Estimates, from a fitted model

# ML-estimated fundamental band gap [electronvolts]
I-42d CuAl0.1Ga0.9Te2, 1.35
EuP2BiO8, 2.93
PbI1.95Cl0.05, 2.50
P4/nmm Sr0.17Ba0.83HCl, 4.60
Tb0.6Co1.4O3, 1.37
Ni2NBr, 1.62
CsCrS2, 1.65
P42/mnm Ru0.4C0.6O2, 1.84
Dy0.8Lu0.2VO4, 3.65
Zn0.87Cd0.13Se, 2.47
I-42m Li2GeCdSe4, 2.16
Im-3 La0.3Ce0.7Fe4P12, 0.12
AgCu2Bi0.4Sb0.6Se4, 0.40
Ba0.4Cd0.6Se3, 1.71
La3CrSe6, 0.82
Al0.76In0.24N, 4.03
NaCaBi, 0.43
VSF, 1.41
Sm0.75Fe0.25SeF, 1.45
Ag2BiCl5, 2.80
Cl12H9N6RhY6, 2.87
Nb2Al12C3Cl24O5, 2.60
AlAs0.36Sb0.64, 1.67
Zn1.4Cd1.6P2, 0.96
Cmcm CsCeCdTe3, 1.92
BaHgGe0.8Sn0.2Se4, 2.33
KYbNd4O8, 3.89
Ag3BiSe4, 0.41
Ga3GeAg3Se8, 1.87
Tl0.8In0.51Ge0.49Se2, 1.68
Yb2TlBi7S14, 0.75
NaNb3(SeO6)2, 3.52